Output of a DFT surrogate for real and hypothetical materials.

Zn2BPd2 (space group P4/m) by ML-r2SCAN → bulk modulus B0 149 GPa